Surrogate-model predictions

According to ML-r2SCAN+rVV10, a TiN(001)/TiAl-terminated Ti3AlN(001) (antiperovskite structure) stack (remark: this method has passed no lab check, and failed one on pairs that react) has a work of separation of 2.12 J/m².
At the ML-r2SCAN+rVV10 level, Ti3SiC2(10-12) on top of fcc Co(110) shows a work of separation of 3.65 J/m².
At the ML-r2SCAN+rVV10 level, Na(110) on GaN(11−20) (wurtzite structure) (remark: this method failed its lab check) shows a work of separation of 0.96 J/m².
At the ML-r2SCAN+rVV10 level, a Re(0001)/B-terminated ZrB2(0001) (aluminium diboride structure) stack (remark: this method has passed no lab check, and failed one on pairs that react) shows a work of separation of 5.89 J/m².